# Properties predicted by machine learning for possibly hypothetical materials (not simulated directly)

ML-r2SCAN with HSE06's shift run on amorphous Sc73Sr15Si12 oxide (remark: a learned potential made the glass; this method failed a lab check) finished: predicted optical band gap E_g from the Tauc plot = 5.51 eV
ML-r2SCAN+rVV10 run on Tl3BSe2S8 (P1) finished: mean κ_lat at 300 K with no phonon–isotope scattering (r2SCAN phonon BTE) = 0.33 W m-1 K-1
ML-r2SCAN+rVV10 run on Sn(101)/1L TiS3 finished: unrelaxed work of separation W_sep = 0.43 J/m2
ML-DFT-r2SCAN run on MgRhNi(111) slab (Pmmm) finished: NH3 adsorption energy (r2SCAN) = -1.00 eV
ML-DFT-r2SCAN run on amorphous Cr–B–N (8 at.% Cr, 19 at.% B and 73 at.% N) (remark: a learned potential made the glass; the modulus is about 15% above a fully relaxed glass's) finished: Young's modulus E = 65 GPa
ML-r2SCAN+U and HSE06 run on NbVIn4O11 (P-1) finished: total (electronic + ionic) dielectric constant = 35.8
ML-HSE06 with spin–orbit coupling run on In0.0625Ga0.9375As0.375Sb0.625/ZnSe on GaSb(001) (remark: this method failed a lab check) finished: conduction band discontinuity ΔE_c (positive if higher in ZnSe) = 0.14 eV
ML-DFT-r2SCAN run on Lu3Al5O12 (Ia-3d) finished: orientation-averaged linear expansion coefficient α(300 K) = 6.8 ppm/°C
ML-r2SCAN+rVV10 run on Zn2SiSnSb4 (Pmm2) finished: G = 29.6 GPa
ML-r2SCAN+rVV10 run on amorphous Zr60Ti27Y13 oxide (remark: a learned potential made the glass) finished: Young's modulus E = 134 GPa
an ML model of the study of a defect (r2SCAN, against HSE06's band edges) run on Rb2Cu2TeS (Pmmn), vanadium incorporated on the Cu sublattice (remark: further charges may be stable) finished: defect formation energy (DFE) with E_F at the center of the band gap, under defect-favoring growth conditions = 2.97 eV
ML-DFT-r2SCAN run on Ba4In2N (I41/amd) finished: predicted bandgap energy = 0.00 eV
ML-r2SCAN+U run on CoAlTeO6 (P42nm) finished: conduction-band effective mass = 1.52 m_0
ML-r2SCAN+rVV10 with HSE06 band edges run on Ni(111)/1L GeS (remark: this method failed a lab check) finished: electron barrier height = 0.93 eV
ML-DFT-r2SCAN run on Ac3TiMn3CrP4 (Cm), Ti_Cr + Cr_Ti antisite pair, charge: 0 finished: energy cost of swapping two nearby atoms = 0.24 eV
ML-DFT-r2SCAN run on Zn3MoO6 (P-421m), (100) surface, from the bulk band edges finished: E_vac − E_VBM = 6.82 eV
an ML model of the study of adsorption in HSE06 (starting from r2SCAN+rVV10's structures) run on KScHBP2O9(010) slab (P-1) finished: ΔE_O* (HSE06) = 3.60 eV
ML-DFT-r2SCAN run on K3SbSe4 (R3c) finished: optical dielectric constant calculated with r2SCAN = 4.31
ML-r2SCAN+rVV10 with HSE06 band edges run on cubic ScPtSb(110)/ferroelectric orthorhombic HfO2(100) finished: valence band discontinuity ΔE_v (positive if higher in ScPtSb) = 4.64 eV
ML-DFT-r2SCAN run on Al2Ag3Ge3SbS9(2-1-12) slab (P-31m) finished: E_vac − E_VBM = 5.35 eV
ML-r2SCAN+rVV10 run on amorphous La–Ge–As (48 at.% La, 25 at.% Ge and 27 at.% As) (remark: a learned potential made the glass) finished: Young's modulus E = 52.5 GPa
ML-r2SCAN+rVV10 run on L21 Co2FeAl(111)/TiO2(100) (P42/mnm), coincidence cell 2 (remark: this method failed a lab check) finished: work per unit area to separate the interface into two free surfaces = 1.68 J/m2
ML-r2SCAN+U+rVV10 run on Fr3MnBr5 (I4/mcm) finished: G = 7.0 GPa
ML-DFT-HSE06 run on NaScCr2O8 (I-4) finished: predicted bandgap energy = 3.22 eV
ML-DFT-r2SCAN run on Sc6In4RhPb (P-6) finished: intraband plasma frequency = 2.71 eV
ML-DFT-r2SCAN run on K4Tl3ScO8 (P-1) finished: predicted bandgap energy = 1.43 eV
ML-HSE06 on a learned potential's paths run on In3MnGe4 (P-43m), In migration by the vacancy mechanism, charge: 3, path: the easiest finished: E_m = 0.89 eV
ML-r2SCAN+rVV10 with HSE06 band edges run on NbN(100)/1L TiS3 (remark: this method failed a lab check) finished: electron barrier height = 0.08 eV
ML-DFT-r2SCAN run on SrBe2P2 (P-3m1) finished: electronic contribution to the dielectric constant = 8.6
ML-DFT-r2SCAN run on Bi7GaO12 (C2/c) finished: orientation-averaged linear expansion coefficient α(300 K) = 11.0 ppm/°C
ML-HSE06 with spin–orbit coupling run on InxAl1−xN (x = 0.3125)/Mg0.25Cd0.0625Zn0.6875O grown on GaN(0001) (remark: this method failed a lab check) finished: valence band discontinuity ΔE_v (positive if higher in In0.3125Al0.6875N) = 0.08 eV
ML-r2SCAN+rVV10 with HSE06 band edges run on Co(0001) coating on CdF2(111) (fluorite structure) finished: electron barrier height = 0.55 eV